Estimates, from a fitted model

ML-estimated band gap energy [eV]
BAlSe3 = 2.7
GeLaRbS4 = 3.4
Cu2.1Zn1.02Ge0.77Si0.12In0.08Se4 (I-4) = 1.4
Mn4Se9Ta2 = 1.1
Br3Cr2Cs2I3 = 1.8
SrLa2Ti2.82Bi0.18O10 (C222) = 3.3
Rb1.86Gd2Ag2.14Se5 = 2.1
Cd3Cl2Se2 = 2.6